hexagonal Co(0001)/Sc2O3(110) interface | ML-r²SCAN+rVV10 with HSE06 band edges (remark: this method failed a lab check) | n-type barrier height 2.05 eV